Machine-learning estimates for possibly hypothetical materials (not simulated directly):

crystal & theory & remark & result \\
\hline
amorphous 61.1SiO$_{2}$·19.4La$_{2}$O$_{3}$·19.4Ta$_{2}$O$_{5}$ & ML-r2SCAN & a learned potential made the glass & estimated band gap including tail states 4.12 eV \\
a-Si$_{0.67}$Ti$_{0.29}$Y$_{0.04}$O$_{1.251}$N$_{0.486}$ & ML-HSE06 & a learned potential made the glass & estimated band gap including tail states 3.15 eV \\
amorphous Sb28As4Te41S27 & ML-r2SCAN+D3 & a learned potential made the glass & estimated electronic gap not counting tail states 1.09 eV \\
amorphous As27Sb19Se39Te15 & ML-HSE06 & a learned potential made the glass & estimated electronic gap not counting tail states 1.74 eV \\
amorphous S21Ge6Te73 & ML-r2SCAN+D3 & a learned potential made the glass & estimated electronic gap not counting tail states 0.97 eV \\
amorphous 40.7Al$_{2}$O$_{3}$·28.8Y$_{2}$O$_{3}$·30.5SiO$_{2}$ & ML-HSE06 & a learned potential made the glass & estimated band gap including tail states 5.44 eV \\
a-Ge$_{13}$Si$_{21}$Se$_{11}$S$_{55}$ & ML-r2SCAN+D3 & a learned potential made the glass & estimated electronic gap not counting tail states 2.51 eV \\
a-Ga$_{30}$Ge$_{10}$As$_{8}$Te$_{29}$S$_{23}$ & ML-r2SCAN+D3 & a learned potential made the glass & estimated electronic gap not counting tail states 1.50 eV \\
amorphous 44.3Al$_{2}$O$_{3}$·47.3SiO$_{2}$·8.4Y$_{2}$O$_{3}$ & ML-r2SCAN & a learned potential made the glass & estimated band gap including tail states 4.45 eV \\
a-Si$_{0.58}$Sr$_{0.42}$O$_{0.926}$N$_{0.436}$ & ML-HSE06 & a learned potential made the glass & estimated band gap including tail states 4.00 eV \\
amorphous Si71Ti18Sc11 oxide & ML-HSE06 & a learned potential made the glass & estimated band gap including tail states 4.77 eV \\
amorphous Si88Ti12 oxynitride with 19% N & ML-r2SCAN & a learned potential made the glass & estimated band gap including tail states 2.25 eV \\
amorphous Ge32Sb16Te43S9 & ML-HSE06 & a learned potential made the glass & estimated electronic gap not counting tail states 1.31 eV \\
amorphous Ge68Mn32 oxynitride with 36% N & ML-HSE06 & a learned potential made the glass & estimated band gap including tail states 3.24 eV \\
a-Ge$_{16}$As$_{27}$Te$_{57}$ & ML-r2SCAN+D3 & a learned potential made the glass & estimated electronic gap not counting tail states 1.01 eV \\
amorphous 74SiO$_{2}$·26MgO & ML-HSE06 & a learned potential made the glass & estimated band gap including tail states 5.58 eV \\